crystal; symmetry; theory; plasma frequency [eV]
tetragonal NiTa2B2; P4/mbm; ML-r²SCAN; 3.4